- ScZnGa2Pt4 (space group Fm-3m): ML-r2SCAN visible light transmission (VLT) through a 10 nm film 39.7 %
- trigonal Bi7AlSn8Te20 (space group P3m1): ML-r2SCAN+D4 total magnetic moment per atom 0.000 μB/atom
- YTiF6 (space group P-1), (100) surface, from the bulk band edges: ML-HSE06 electron affinity (EA) 3.29 eV
- rhombohedral Mg3C2 (space group R-3): ML-r2SCAN+rVV10 mean imaginary part of the interband dielectric function from 800 to 2500 nm 17.1
- HfCuGeAs (space group P4/nmm): ML-r2SCAN magnitude of the spin polarisation of the Fermi-level density of states 2.1 %
- tetragonal Ca2Tl8Al (space group P4/mmm): ML-r2SCAN imaginary part of the interband dielectric function at 3 eV 6.75
- monoclinic Rb2ZrTe2S (space group C2/m): ML-r2SCAN r2SCAN band gap before spin-orbit correction 1.40 eV
- hexagonal RuB2 (space group P6/mmm): ML-r2SCAN vib. free energy (200 K) 75.8 meV/atom